# ML estimates

## Pt2TiGe7 (I4/mmm, No. 139), (411)-oriented surface
ML-r²SCAN results
surface energy: 0.78 J/m²